Machine-learning estimates, not calculations

Pb(001)/ZrSi(210)
functional: ML-estimated r2SCAN+rVV10
remark: this method has passed no lab check, and failed one on pairs that react
separation work: 1.29 J/m^2

cubic VH₂(111) with a cubic NiAl(110) overlayer
functional: ML-estimated r2SCAN+rVV10
ideal work of separation (W_sep): 2.35 J/m^2